- Ni3Ga electrode on ZrO2: ML-r2SCAN meta-GGA (remark: a learned potential made the glass; this method failed a lab check) effective work function 4.24 eV
- crystalline HfAlN2 electrode on HfSiO4, interfacial oxygen 4.5 nm⁻²: ML-r2SCAN meta-GGA (remark: a learned potential made the glass; this method failed a lab check) effective work function 3.90 eV
- Zn3Al electrode on ZrO2: ML-r2SCAN meta-GGA (remark: a learned potential made the glass; this method failed a lab check) effective work function 3.75 eV
- crystalline MoVN2 electrode on HfO2: ML-r2SCAN meta-GGA (remark: a learned potential made the glass; this method failed a lab check) effective work function 3.99 eV